Throughout this document, values are a machine-learned model's estimates of what the named functional would produce, not calculations or measurements. Some random noise has been added.

We consider the Al interstitial at the boundary between Si (100) and a film of Ca (remark: an idealized interface), for which the surrogate r2SCAN meta-GGA interface segregation energy (referenced to the dopant inside the semiconductor, negative if the best interface site attracts it) is -3.0 eV.
The predicted segregation energy (minimum dopant energy over interface sites minus its energy within the semiconductor) for Ge at a site normally held by Si at the plane of contact between TaMoN and Si (100) (remark: an idealized interface), using surrogate r2SCAN meta-GGA, is 0.0 eV.
The table lists the surrogate r2SCAN meta-GGA segregation energy (energy change on moving the dopant from inside the semiconductor to its most stable interface site) for the Sc_i defect in the interfacial region of V5Si3/Ge (100) (remark: an idealized interface) as about -2.8 eV.
The predicted segregation energy (minimum dopant energy over interface sites minus its energy within the semiconductor) for an interstitial Ti atom at an interface site in the PdSi (MnP type)/Ge (100) stack (remark: an idealized interface), using surrogate r2SCAN meta-GGA, is about -2.9 eV.
This section concerns an interface between PdGe (MnP type) and Si (100) containing Be occupying one Si site (remark: an idealized interface), whose segregation energy per atom (most stable interface position minus a position inside the semiconductor) in surrogate r2SCAN meta-GGA is about -1.1 eV.
The short answer is that the surrogate r2SCAN meta-GGA bulk-to-interface transfer energy (dopant energy at the best interface site minus that in the semiconductor) for C substituting for Si at the a-La0.8Si0.2O1.6/Si (100) interface (remark: an idealized interface; a learned potential made the glass) is -0.7 eV.
Entry for interstitial Mn located at the Si (111)/BaGe boundary (remark: an idealized interface): surrogate r2SCAN meta-GGA segregation energy (energy change on moving the dopant from inside the semiconductor to its most stable interface site) = -1.06 eV.
